Estimated by a model fitted to DFT

At the estimated r2SCAN+rVV10 level, HgCdTe2(001) [zincblende (100)] deposited on cubic GeTe(100) shows an interfacial work of separation of 0.3 J/m^2.
At the estimated r2SCAN+rVV10 level, SnSb2Te4(0001) deposited on Si(110) shows an interfacial work of separation of 0.7 J/m^2.
According to estimated r2SCAN+rVV10, ThRh3(110) deposited on SiO2(100) [I-42d] (remark: this method failed a lab check: work of separation) has an interfacial work of separation of 2.7 J/m^2.
At the estimated r2SCAN+rVV10 level, Fd-3m LaRu2(100) on P4mm BaTiO3(110) (remark: this method failed a lab check: work of separation) shows an interfacial work of separation of 1.8 J/m^2.
According to estimated r2SCAN+rVV10, Pd3Te2(010) deposited on ZrPtGe(100) has an interfacial work of separation of 3.4 J/m^2.
At the estimated r2SCAN+rVV10 level, Nb3B2(100) deposited on ZrN(100) shows an interfacial work of separation of 3.6 J/m^2.
At the estimated r2SCAN+rVV10 level, KO(010) deposited on Na3OCl(110) shows an interfacial work of separation of 0.8 J/m^2.
At the estimated r2SCAN+rVV10 level, ScPd3(111) deposited on Ti3AlC(100) shows an interfacial work of separation of 3.3 J/m^2.
At the estimated r2SCAN+rVV10 level, P4/nmm TaMoN(001) on Pm-3m CsAu(100) (remark: this method failed a lab check: work of separation) shows an interfacial work of separation of 0.9 J/m^2.
At the estimated r2SCAN+rVV10 level, P63/mmc Ti2InN(0001) on P63/mmc Sc2O2S(0001) (remark: this method failed a lab check: work of separation) shows an interfacial work of separation of 2.2 J/m^2.
According to estimated r2SCAN+rVV10, TaB2(0001) deposited on Zr(0001) has an interfacial work of separation of 6.7 J/m^2.
At the estimated r2SCAN+rVV10 level, CoSi2(110) deposited on Cu(110) shows an interfacial work of separation of 3.1 J/m^2.